Estimated by a model fitted to DFT

At the ML-predicted r2SCAN+rVV10 level, P-62m TaN(11-20) deposited on Fm-3m Ir(100) shows a work of separation of 2.88 J/m².

According to ML-predicted r2SCAN+rVV10, Fd-3m YRh2(110) deposited on Pnma GdAlO3(100) (remark: this method failed a lab check: work of separation) has a work of separation of 2.05 J/m².

According to ML-predicted r2SCAN+rVV10, I4/mcm Zr2Ni(101) on Im-3m W(100) has a work of separation of 5.23 J/m².

At the ML-predicted r2SCAN+rVV10 level, P-3m1 La2O2Se(01-11) deposited on I4/mmm Ba2ZrO4(001) shows a work of separation of 0.87 J/m².

According to ML-predicted r2SCAN+rVV10, I4/mmm In(110) on Cmcm ZrSi2(021) has a work of separation of 1.36 J/m².

At the ML-predicted r2SCAN+rVV10 level, P6_3/mmc Ti2AlN(0001) deposited on Pnma PdGe(011) shows a work of separation of 3.47 J/m².

At the ML-predicted r2SCAN+rVV10 level, Pbam Ru5Si3(010) deposited on P4/mmm TaRu(111) shows a work of separation of 5.63 J/m².

According to ML-predicted r2SCAN+rVV10, Fm-3m Pt(111) on P4/mcc NbTe4(111) has a work of separation of 2.08 J/m².

At the ML-predicted r2SCAN+rVV10 level, Fm-3m CdF2(111) on Pm-3m CsHgF3(100) shows a work of separation of 0.64 J/m².

According to ML-predicted r2SCAN+rVV10, P6/mmm AlB2(10-11) deposited on R-3m NaRhO2(0001) (remark: this method failed a lab check: work of separation) has a work of separation of 0.8 J/m².

At the ML-predicted r2SCAN+rVV10 level, Cmcm FeAl6(100) on I-43m Pd16S7(110) shows a work of separation of 3.63 J/m².

At the ML-predicted r2SCAN+rVV10 level, Pnnm FeSe2(101) deposited on P-42m AgIn5Se8(001) shows a work of separation of 0.58 J/m².

According to ML-predicted r2SCAN+rVV10, Fm-3m Au(100) deposited on Pm-3m Pd3Sn(100) has a work of separation of 3.5 J/m².

At the ML-predicted r2SCAN+rVV10 level, Pm-3n V3Si(111) deposited on C2/m NbTe2(20-1) shows a work of separation of 2.36 J/m².

At the ML-predicted r2SCAN+rVV10 level, Pnma GeS(001) deposited on I4/mmm KAgO(110) shows a work of separation of 0.36 J/m².

According to ML-predicted r2SCAN+rVV10, Pnma CaSnO3(010) deposited on Fm-3m SrF2(110) has a work of separation of 0.93 J/m².

According to ML-predicted r2SCAN+rVV10, P4_2/mnm MnO2(110) deposited on F-43m ZnS(100) has a work of separation of 1.04 J/m².

At the ML-predicted r2SCAN+rVV10 level, Pm-3m K3OI(100) deposited on P4/nmm TmOI(001) shows a work of separation of 0.5 J/m².

At the ML-predicted r2SCAN+rVV10 level, Fd-3m LaRh2(111) on Fm-3m Na2S(111) (remark: this method failed a lab check: work of separation) shows a work of separation of 0.89 J/m².

At the ML-predicted r2SCAN+rVV10 level, Fdd2 Au2O3(110) deposited on Pnma LaFeO3(110) shows a work of separation of 1.63 J/m².

According to ML-predicted r2SCAN+rVV10, I-42d CuAlSe2(101) on R-3c Ga2O3(10-11) has a work of separation of 0.83 J/m².

According to ML-predicted r2SCAN+rVV10, P6_3/mmc Co(10-11) deposited on P2_1/m Nb2Se3(10-1) has a work of separation of 1.64 J/m².

At the ML-predicted r2SCAN+rVV10 level, Fm-3m CoSi2(110) deposited on Pm-3m YbHg(100) shows a work of separation of 2.94 J/m².

At the ML-predicted r2SCAN+rVV10 level, P-3m1 CaZn2As2(0001) on P-3m1 Tm2O2S(0001) shows a work of separation of 0.9 J/m².